Surrogate-model predictions

crystal & symmetry & system & method & result \\
\hline
α-Al2O3 & - & N in interstitial configuration in charge state -1 & surrogate r2SCAN & migration enthalpy 1.68 eV \\
Y3Al5O12 & - & Mo interstitial carrying total charge +1, garnet & ML-r2SCAN & activation energy for migration 1.1 eV \\
YF3 & - & +2 state of mobile interstitial Cu, orthorhombic & ML-r2SCAN & migration barrier 1.61 eV \\
4H-SiC & - & N substituting Si and migrating via a Si vacancy in the 0 charge state & ML-estimated r2SCAN & kinetic barrier to long-range diffusion 6.52 eV \\
ZnTe & F-43m & Sb on interstitial sites in charge state +2, zinc-blende & surrogate r2SCAN & migration enthalpy 1.02 eV \\
Si & - & Nb atom at an interstitial site, q = +1, diamond-cubic & ML-predicted HSE06 & migration energy 2.06 eV \\
Si2N2O & - & +2 state of Ru interstitial, orthorhombic & ML-estimated r2SCAN & rate-limiting migration barrier 0.86 eV \\
CaF2 & Fm-3m & Pd on interstitial sites with charge 0, fluorite-type & estimated r2SCAN & migration barrier 0.8 eV \\